Machine-learning estimates for materials that may not exist.

GaCCl6F (P-1) by ML-HSE06 → estimated energy gap 5.49 eV
LiRh2Be13C2 (P-6m2) by ML-r2SCAN → estimated energy gap 0.00 eV
Zn(0001)/MgAl2O4(001) interface by ML-r2SCAN+rVV10 with HSE06 band edges → Ec − EF at the interface 3.15 eV
C2/m CuAl(10-1) on Pnma YIrO3(001) by ML-r2SCAN+rVV10 (remark: this method failed a lab check) → ideal work of separation (W_sep) 2.99 J m-2
CaGa2CN4 (I-42m), point defect V_N by ML-DD-RSH-CAM (remark: further charges may be stable) → (0/−) level relative to the valence band maximum 3.53 eV
Si (Fd-3m), interstitial Cu by ML-r2SCAN with HSE06 band edges (remark: further charges may be stable) → (+/0) level relative to the valence band maximum 1.05 eV
Ru13Ge2 (P-1) by ML-r2SCAN+rVV10 → modulus of rigidity 153 GPa
SrRhSi (P4/nmm), neutral point defect V_Sr, in the strontium-rich limit by ML-r2SCAN → E_form 2.27 eV
amorphous Si56Al26Zr18 oxide by ML-r2SCAN with HSE06's shift (remark: a learned potential made the glass; this method failed a lab check) → estimated optical band gap (Tauc) 5.79 eV
RbAl7O2N6 (Pnma), (011) slab by ML-r2SCAN → E_vac − E_VBM 4.00 eV
amorphous Sm2O3/4H-SiC stack by ML-r2SCAN with hybrid band edges (remark: a learned potential made the glass; this method failed a lab check; 4f levels left out) → conduction-band edge of the insulator above that of the semiconductor -0.41 eV
Ca3(O2)4 (P-1) by ML-r2SCAN → estimated energy gap 1.18 eV
Pm-3m CuAu3(100) on P-4m2 InGaSb2(100) [zincblende (110)] by ML-r2SCAN+rVV10 (remark: this method failed a lab check) → ideal work of separation (W_sep) 1.69 J m-2
non-crystalline (SiO2)0.511(HfO2)0.426(Y2O3)0.037(B2O3)0.027 by ML-r2SCAN+rVV10 (remark: a learned potential made the glass) → Young's modulus 87 GPa
RbSn2(PO4)3 (R-3), point defect Ni_i, growth conditions most conducive to defect formation by ML-r2SCAN with HSE06 band edges (remark: further charges may be stable) → defect formation energy with EF halfway between the VBM and CBM 1.13 eV
Ru(0001) on SrZn2P2(0001) by ML-r2SCAN+rVV10 (remark: this method failed a lab check) → ideal work of separation (W_sep) 2.46 J m-2
MoSeS (molybdenum sulfoselenide) (P-6m2), point defect V_Mo by ML-HSE06 (remark: further charges may be stable) → (+/0) level relative to the valence band maximum 0.28 eV
LaSi contact to Ge(111) by ML-r2SCAN with HSE06 band edges (remark: this method failed a lab check) → Ec − EF at the interface 0.47 eV
non-crystalline Si0.39Ca0.35La0.26O0.891N0.419 by ML-r2SCAN+rVV10 (remark: a learned potential made the glass) → mass per unit volume 4.04 g/cm³
Mn (elemental manganese) (I-43m), dilute Sb dopant by ML-r2SCAN → heat of solution ΔH_sol from the pure element -0.29 eV
amorphous SiO2/HfO2 with a mixed-oxide dipole layer (75% Nb, 25% Na) by ML-r2SCAN (remark: a learned potential made the glass; this method failed a lab check; the HfO2 is largely crystalline) → ΔVT -0.650 V
Y9Al16Ga3Pd9Ru2 (Cmcm) by ML-r2SCAN → modulus of rigidity 57 GPa
AuMnAlS3 (P1), (001) surface by ML-r2SCAN → E_vac − E_VBM 5.85 eV
Be4PaN4 (P4/nbm), neutral point defect V_N, in the nitrogen-rich limit by ML-r2SCAN → E_form 4.39 eV